Estimates, from a fitted model

ML-estimated bandgap [electron-volts]
CsPb0.14Fe0.86Br3, 2.46
Ca1 Ir1 Mn1 O6, 0.50
Ba2 Cu2 F11 In1, 3.65
N2 Na4 Zn1, 1.52
BaSnF5.94Cl0.06, 7.11
AlBiSeI4 (I-4), 1.63
Ba2.4Sr0.6Ag2S4, 2.52
HoGaTe3, 0.81
Br0.06Cl0.94Na, 8.08
Cl1 Sb3 Se8 Sn4, 0.92
Mg0.2Hg0.8Se, 0.57
KTi0.85Nb0.15Cu3S4, 1.99
Sr1.9Ca0.1YCoCu2O7, 1.30
Cs1 O12 Ta3 Te2, 3.88
As2 B1 Cs3, 1.90
ZnH4C3.8N0.2O4, 3.25